# Learned estimates of DFT results for materials that may not exist (not first-principles results)

Q: What does ML-r²SCAN+rVV10 give for amorphous Hf80Zn20 oxide (remark: a learned potential made the glass)?
A: The ΔE_form is -3.4 eV per atom.

Task: estimate the ML-r2SCAN meta-GGA result for Al2O3 with a NiNb metal gate (remark: a learned potential made the glass; this method failed a lab check).
Answer: effective gate work function φ_m,eff 4.0 eV